Estimates, from a fitted model

Table. ML-estimated ΔH_f [eV atom⁻¹].
MgSn4TbTi6, -0.48
Sr2SnN2 (P4_2/mbc), -0.74
KTaO4, -2.30
YMo3, 0.02
PrN2, -1.03
LaAl0.17Ni4.83 (P6/mmm), -0.28
GeO (Pnma), -1.38
Pt3Si, -0.59
Li3GaH6 (R-3), -0.22
BaBF5, -3.68
Sc0.8Co0.2H0.7O2, -2.67
Sr4La3, -0.04
CaFe4O7, -1.99
La5Ru2, -0.27
NaH6BrO5 (P-1), -0.83
TlAg1.84Fe0.16Se2, -0.22
La3Sn2O4F5, -3.41
TlAg2Se2, -0.18
Li2S2 (P6_3/mmc), -1.14
Sc6Ni3As2Ir6O29, -2.02
Gd2I3, -1.42
CuF24Rb6Re3Sr2, -2.87
Yb2Zr2O7, -3.76
CaCu3O4, -1.40
YN2, -1.10
La3Zr22, -0.05
TaAl6, -0.20
Zn3Pd2, -0.52
Yb5Sm3O12, -3.78
Ca3Al2, -0.28
Cr2RuGe, -0.21
Cu3S4, -0.22